Surrogate-model predictions for materials that may not exist (not calculations):

We ran ML-HSE06 hybrid DFT on Cs2Pa3UO12 (R-3m) and found that its predicted band gap with spin-orbit coupling is 2.7 eV.
When NbV2O6 (Cm) is calculated with ML-r2SCAN+U, the predicted band gap with spin-orbit coupling is 0.9 eV.
We ran ML-DFT (PBEsol) on MgZr2Pb2Se8O (P2_1/c) and found that its predicted band gap with spin-orbit coupling is 0.2 eV.
We ran ML-HSE06 hybrid DFT on Ba2CoBiS6 (Fm-3m) and found that its predicted band gap with spin-orbit coupling is 0.1 eV.
We ran ML-HSE06 hybrid DFT on KNaCuAsSe4 (P-1) and found that its predicted band gap with spin-orbit coupling is 1.6 eV.
We ran ML-r2SCAN+rVV10 on Sc8P3Te3S (P1) and found that its predicted band gap with spin-orbit coupling is 0.0 eV.
When Mg4B6O12S (I-43m) is calculated with ML-r2SCANh, the predicted band gap with spin-orbit coupling is 7.1 eV.
We ran ML-r2SCAN+rVV10 on Ac10Re2Pt3I10 (Fm-3m) and found that its predicted band gap with spin-orbit coupling is 0.0 eV.
When RbAu2GaSe5 (I4/mcm) is calculated with ML-HSE06 hybrid DFT, the predicted band gap with spin-orbit coupling is 1.4 eV.
When CsN3O4 (Pca2_1) is calculated with ML-HSE06 hybrid DFT, the predicted band gap with spin-orbit coupling is 4.5 eV.
When MgIn3Sn (P2_1/c) is calculated with ML-r2SCAN meta-GGA, the predicted band gap with spin-orbit coupling is 0.0 eV.
We ran ML-r2SCAN meta-GGA on CoIrTe3 (Cmc2_1) and found that its predicted band gap with spin-orbit coupling is 0.0 eV.
We ran ML-r2SCAN meta-GGA on Co3PtIr12 (P4/mmm) and found that its predicted band gap with spin-orbit coupling is 0.0 eV.
When MnTaO4 (P2_1/c) is calculated with ML-HSE06 hybrid DFT, the predicted band gap with spin-orbit coupling is 2.5 eV.
When La3GaB2As3 (P1) is calculated with ML-r2SCAN+rVV10, the predicted band gap with spin-orbit coupling is 0.0 eV.
We ran ML-HSE06+D3 on OsTeCl (Pnnm) and found that its predicted band gap with spin-orbit coupling is 1.1 eV.